| Formula | Symmetry | Case | Method | Remark | Result |
|---|---|---|---|---|---|
| zincblende MgTe | - | Sm on Mg's site | ML-r²SCAN+rVV10 with HSE06 band edges | further charges may be stable; 4f levels left out | (+/0) defect level below the bottom of the conduction band 0.75 eV |
| scandium zinc lead oxide Sc4ZnPbO9 | #148 | - | ML-r²SCAN shifted to the HSE06 gap | - | photon energy at which the direct absorption coefficient reaches 10 μm⁻¹ 4.50 eV |
| Y16U9Zn3Pt15Rh14 | Ima2 | - | ML-DFT-r2SCAN | - | μ0M 0.088 T |
| barium aluminum nitride Ba6Al2N | #225 | - | ML-DFT-r2SCAN | - | imaginary part of the interband dielectric function at 1 eV 13.0 |
| intermetallic Sr2Y3 | #63 | - | ML-DFT-r2SCAN | - | S-wave velocity VS 2.01 km s⁻¹ |
| scandium ruthenium antimonide ScRu2Sb | #225 | - | ML-DFT-r2SCAN | - | real permittivity ε′ at 633 nm 17.5 |
| Ag2ZnSnS4(001) with a La2BiO2(101) overlayer | - | - | ML-r²SCAN+rVV10 | - | interface dipole (ID) -2.16 eV |
| Cs2LiPrF6 | P21/c | - | ML-DFT-r2SCAN | - | energy offset of the second conduction band from the first 0.06 eV |